Properties predicted by machine learning for real and hypothetical materials (not calculations).

Gd₂Cu₇ (R3̄m, rhombohedral) by ML-r2SCAN meta-GGA → minimum plasma frequency 2.99 eV
Y₂Pd₂Ba₃ (C2/m, monoclinic) by ML-r2SCAN meta-GGA → minimum plasma frequency 1.63 eV
CuRhBi₂ (I4/mmm, tetragonal) by ML-r²SCAN+rVV10 → minimum plasma frequency 4.54 eV
MgZrRh (P6̄2m, hexagonal) by ML-r2SCAN meta-GGA → minimum plasma frequency 2.71 eV
TaWAuC (R3m, rhombohedral) by ML-r2SCAN meta-GGA → minimum plasma frequency 3.14 eV
Zr₁₂Al₆Zn₇Ag₂Sn₂₄ (P3m1, trigonal) by ML-r2SCAN meta-GGA → minimum plasma frequency 1.35 eV
Sn₆PSe₃Te₂ (C2/m, monoclinic) by ML-r²SCAN+rVV10 → minimum plasma frequency 3.36 eV
Ba3Cr3Pd10Si2 (Amm2) by ML-r2SCAN meta-GGA → minimum plasma frequency 1.27 eV
La3Y6Pd2RuS3 (R-3m) by ML-r²SCAN+rVV10 → minimum plasma frequency 1.80 eV
Sr₃Si₂Ni₂Pt₁₁Au₆ (P4/nmm, tetragonal) by ML-r2SCAN meta-GGA → minimum plasma frequency 2.10 eV
LaMg3 (P63/mmc) by ML-r2SCAN meta-GGA → minimum plasma frequency 2.50 eV
Ti₃Ga₂Rh₂ (C2/m, monoclinic) by ML-r2SCAN meta-GGA → minimum plasma frequency 2.09 eV
UAs₂ (Pnma, orthorhombic) by ML-r2SCAN meta-GGA → minimum plasma frequency 0.74 eV
LaPt2InSi (P4/nmm) by ML-r2SCAN meta-GGA → minimum plasma frequency 3.47 eV
Ba₃NiBi₆As₂Ir₃Au₅ (P2₁/m, monoclinic) by ML-r²SCAN+rVV10 → minimum plasma frequency 1.79 eV
Y₂Ho₂FeAg (I4mm, tetragonal) by ML-r2SCAN meta-GGA → minimum plasma frequency 1.89 eV
Sc₄AuGa₃ (P4/mmm, tetragonal) by ML-r2SCAN meta-GGA → minimum plasma frequency 2.75 eV
Ca₂NiC₁₀ (Pbam, orthorhombic) by ML-r2SCAN meta-GGA → minimum plasma frequency 1.32 eV
ScMgRhAu (Pbam) by ML-r2SCAN meta-GGA → minimum plasma frequency 5.04 eV
La₆MgCu (I4/mmm, tetragonal) by ML-r2SCAN meta-GGA → minimum plasma frequency 1.80 eV
Mo2Y (I4/mcm) by ML-r2SCAN meta-GGA → minimum plasma frequency 4.13 eV
LaYAu₂Ga₂ (P3̄m1, trigonal) by ML-r2SCAN meta-GGA → minimum plasma frequency 3.59 eV
Zr₅Sc₅Ti₂Ni₄Ag₄ (P4/mmm, tetragonal) by ML-r2SCAN meta-GGA → minimum plasma frequency 1.64 eV
Ti₉W₄B (P6₃/mmc, hexagonal) by ML-r2SCAN meta-GGA → minimum plasma frequency 1.58 eV